Wherever a method is named below, the value is a machine-learned estimate of what it would give, not a calculation or measurement. Some random noise has been added.

In this work, the defect-pair binding energy (all species neutral, positive for attraction) for the nearest-neighbour configuration of the Sc-on-Ge substitution and interstitial C in SiGe, ordered as zinc blende (the real alloy is random) at the ML-HSE06 level is 2.2 eV.
The ML-HSE06 data give the neutral-pair binding energy (positive when the pair is more stable than its separate neutral parts) for the Nb_i defect as a nearest neighbour of Co on a host lattice site in Ge (Fd-3m) as 2.43 eV.
For the Co_i defect trapped by a vacancy decorated with three Sb on adjacent substitutional sites in Si, ML-HSE06 gives the attachment energy (one extra neutral interstitial joining a neutral cluster, positive if bound) as 2.49 eV.
Property: relaxed work of adhesion; system: Sb(0001) on NaCl(001) (rock salt structure) with a sheet density of 8.9e14 F atoms per cm² trapped beneath the film (remark: this method failed a lab check: a work of adhesion's change between two substrates); ML-r2SCAN+rVV10 value: 0.20 J/m2.
With exchange and correlation described by ML-HSE06, the neutral-pair binding energy for a complex of the La monovacancy and As on the O sublattice at nearest-neighbour separation in La2O3 is 2.6 eV.
System: a defect pair in α-Al2O3 with the Cl interstitial next to a single Be atom replacing Al; functional: ML-HSE06; binding energy (cost of moving the two defects far apart, all species neutral): about 4.04 eV.
Note on the Mn interstitial placed at the Zr2Si-on-Ge(111) interface (remark: an idealized interface): interface segregation energy (referenced to the dopant inside the semiconductor, negative if the best interface site attracts it) with ML-r2SCAN is -2.73 eV.
Our ML-HSE06 estimate of the pairwise binding energy for a defect pair in wurtzite AlN with a single Na atom replacing Al next to a single Al vacancy (remark: all defects neutral) is about 1.18 eV.
For reference, the ML-HSE06 pair binding strength (energy by which the neutral pair lies below its separate neutral constituents) for Co occupying one In site as a nearest neighbour of La at a site normally held by In in zinc-blende InP is about 0.3 eV.
Property: incremental interstitial binding energy; system: interstitial vanadium held at a vacancy with four Al on neighbouring lattice sites in germanium (remark: all defects neutral); ML-HSE06 value: 2.1 eV.
Checked the ML-r2SCAN relaxed adhesion energy (work per area to split the interface, minimized over which surface keeps the impurity) for Nb(110) in contact with Zr-ended CaZrO3(010) (orthorhombic perovskite structure) across an interface containing 13.3 atoms of H per square nanometre (remark: not checked against measurements) and got 1.1 J/m2.
In the case of the Se vacancy and the Ag-on-Mo substitution on neighbouring sites in monolayer MoSe2, the defect-pair binding energy (all species neutral, positive for attraction) from ML-HSE06 is 2.3 eV.
ML-HSE06 | the Ru_i defect with Bi substituting for Ge as its nearest neighbour in SiGe, ordered as zinc blende (the real alloy is random) | pair stabilization energy (energy saved by combining two neutral defects into a neutral complex) | about -0.2 eV
The relaxed film-substrate work of separation for Ag(001)/rutile-type SnO2(110) with a sheet density of 1.2e15 C atoms per cm² between film and substrate (remark: not checked against measurements), according to ML-r2SCAN, is 0.23 J/m².
Note on the 1NN complex of interstitial Zr with substitutional P on the O site in HfO2 (P21/c): pair binding strength (energy by which the neutral pair lies below its separate neutral constituents) with ML-HSE06 is about 4.24 eV.
For the Zr2Si/Ge(001) heterointerface hosting the S_Ge substitutional defect (remark: an idealized interface), the energy of segregation (dopant at the optimal interface site minus dopant in the semiconductor) at the ML-r2SCAN level of theory is -2.9 eV.
According to ML-r2SCAN, the bulk-to-interface segregation energy for a single Pt interstitial where amorphous Hf0.5Zr0.5O1.45N0.36 meets Si(001) (remark: an idealized interface; a learned potential made the glass) equals -1.2 eV.
